Machine-learning estimates, not calculations

formula, functional, W_sep [J/m²]
cubic GaSb(110) with a tetragonal InGaSb2(112) [zincblende (110)] overlayer, ML-r²SCAN+rVV10, 1.3